Estimates, from a fitted model

# ML-estimated highest zone-center phonon frequency [cm⁻¹]; ML-estimated volume per atom [Å^3]
Cs2Se 102, 44.1
Sr0.98Fe0.02Te 125, 36.5
Nd2SiO4(CO3) 1456, 12.27
Al0.95Ga0.05I3 390, 42.1
MoOBr 645, 19.27
ZnGeSe3 311, 24.4
LaN0.47O0.47 (Fm-3m, cubic) 349, 17.76
BeSnP2 592, 19.68
CsN8 2211, 16.93
LiBi2Te3Br 218, 31.1
Er0.28La0.72IrSn5 199, 24.5
Ba2CoS6W 442, 22.7
Sr2Eu0.9Al0.1TaCe0.018O6.04 805, 14.18
Na2Mn3NiO8 665, 11.17
GdSc3B4O12 (R32, rhombohedral) 1318, 10.72
MgTl9Zn3Sb3S13 375, 25.6
SrInPO (P63mc) 533, 21.8
Ca2MgSO6 1060, 11.53
VPbCl3 (P4mm, tetragonal) 342, 24.4
PtC2S2 1533, 18.88
SmCrTe4 218, 28.1
CsZnScH6 1665, 13.49
Mg2As1.9P0.1O7 1060, 11.71
KScCr2O8 968, 15.57
PdInO 447, 14.89
Ba3CoPtSCl8 376, 26.3
Cr0.77V0.23O2 789, 9.72
PB3 995, 10.00
MnP1.77Nb0.23O6 1247, 12.53
Li2MoS4 538, 22.5
Na4CrN2O10 1403, 12.88
CuCNO 2295, 13.97